1. orthorhombic Ca3SeTe2 [Immm], Se vacancy: ML-HSE06 (remark: further charges may be stable) transition level ε(+/0) measured from the VBM 1.98 eV
2. cubic CaIn2O4 [Fd-3m], O self-interstitial: ML-HSE06 (remark: further charges may be stable) transition level ε(+/0) measured from the VBM 0.83 eV
3. trigonal Rb3Na(CO3)2 [P-3m1], N dopant on a C site: ML-DD-RSH-CAM (remark: further charges may be stable) transition level ε(+/0) measured from the VBM 3.32 eV
4. tetragonal HgB2C2 [I4/mcm], C-on-B antisite defect: ML-r2SCAN with HSE06 band edges (remark: further charges may be stable) transition level ε(+/0) measured from the VBM 0.91 eV